Machine-learning estimates, not calculations

K(110) bonded to BaWO4(001) (scheelite type) by estimated r2SCAN+rVV10 (remark: this method failed a lab check: a work of adhesion's change between two substrates) => separation work 0.46 J/m²
R-3 Y6WO12(11-20) with a Fm-3m PtSn2(111) overlayer by estimated r2SCAN+rVV10 (remark: this method failed a lab check: work of separation) => ideal work of separation (W_sep) 0.82 J/m²